Q: What does an ML model of a dielectric-dependent hybrid + SOC give for β-Al0.75In0.5Ga0.75O3/β-Al0.75Ga1.25O3 on β-Al1.25In0.25Ga0.5O3(001) (remark: this method failed a lab check)?
A: The conduction band offset Ec(β-Al0.75Ga1.25O3) − Ec(β-Al0.75In0.5Ga0.75O3) is 0.66 eV.

Task: estimate the ML-DFT-r2SCAN result for NdZn3Hf4O12 (Im-3) (remark: 4f levels left out).
Answer: predicted band gap 0.00 eV

Task: estimate the ML-DFT-r2SCAN result for O8RaV4 (C2/m).
Answer: predicted band gap 0.00 eV

Task: estimate the ML-DFT-r2SCAN result for a (130) slab of N6Ta4Zr (Cmcm).
Answer: ΔE_S* (r2SCAN) -2.36 eV

Task: estimate the ML-r2SCAN+U result for Li4NiO6Se (C2).
Answer: predicted band gap 2.72 eV

Q: What does an ML model of the study of a defect (r2SCAN, against HSE06's band edges) give for the Ga_i defect in BaCu2S3Sr (R3m) (remark: further charges may be stable)?
A: The formation energy of the defect with the Fermi level at mid-gap, under growth conditions that favour it is 2.89 eV.

Task: estimate the ML-DFT-r2SCAN result for Pt7Cu deposited on 3C-SiC (100).
Answer: interfacial energy γ -0.18 J/m2

Task: estimate the ML-r2SCAN+rVV10 result for B32C47N21 glass (at.%, density 3.289 g/cm³) (remark: a learned potential made the glass).
Answer: tensile modulus 651 GPa

Q: What does ML-DFT-HSE06 give for MgNi4S5 (I-4)?
A: The predicted band gap is 1.17 eV.

Q: What does ML-r2SCAN+rVV10 with HSE06 band edges give for TiB2 (0001) deposited on Ba2MgWO6 (100) (remark: this method failed a lab check)?
A: The φBn is 0.66 eV.

Task: estimate the ML-r2SCAN+rVV10 result for Ni(001) on Si-ended Ti3SiC2(0001) (312 MAX structure) (remark: this method failed a lab check).
Answer: interface separation energy 4.77 J/m2

Q: What does ML-r2SCAN with hybrid band edges give for amorphous Be0.5Si0.5O1.09N0.27 on GaN (remark: a learned potential made the glass; this method failed a lab check)?
A: The electron injection barrier is 3.49 eV.